| compound | symmetry | case | functional | remark | result |
|---|---|---|---|---|---|
| Tl in Ta at 800 K | - | - | ML-r²SCAN | - | Gibbs energy of GB segregation -0.51 eV |
| orthorhombic Sc4Cr3Mo6W2 | Amm2 | - | ML-r²SCAN | - | predicted electronic band gap 0.00 eV |
| monoclinic Pr2Mo3O12 | C2/c | - | ML-r²SCAN | - | conduction-band effective mass 3.8 m₀ |
| CaMoO4 (101)/GaP (110) | - | - | ML-r2SCAN+rVV10 | this method failed a lab check | work per unit area to separate the interface into two free surfaces 0.51 J/m2 |
| trigonal Rb4In2Se5 | P31m | - | ML-HSE06+D3 | - | predicted electronic band gap 2.24 eV |
| CeO2 (110)/Zn2V2O7 (021) heterojunction | - | - | ML-r2SCAN+rVV10 with HSE06 band edges | - | ΔEv (CeO2 relative to Zn2V2O7) 0.40 eV |
| Sr2In2Ni8H7Cl8 | Cmcm | - | ML-r²SCAN | - | bulk resistivity at room temperature 77 uOhm cm |
| hexagonal RbHf4N5 | P-6m2 | - | ML-r²SCAN | - | predicted electronic band gap 0.00 eV |
| rhombohedral ordered Ag2Se0.5S0.5 | R-3m | - | ML-r2SCAN+rVV10 | - | shear elastic modulus 7.8 GPa |
| monoclinic Co3PdS8 | P2/m | - | ML-r2SCAN+rVV10 | - | predicted electronic band gap 0.00 eV |
| tetragonal KH4F5 | I4_1/a | sodium replacing potassium (Na_K), growth conditions most conducive to defect formation | ML-r2SCAN with HSE06 band edges | further charges may be stable | E_form (EF at midgap) 0.18 eV |
| non-crystalline Al-Te-O (cation ratio Al:Te = 62:38) | - | - | ML-HSE06 | a learned potential made the glass | predicted band gap (tail states included) 4.02 eV |